Pt [Fm-3m], dilute Ge solute by ML-r²SCAN => E_sol relative to the pure solute element -0.72 eV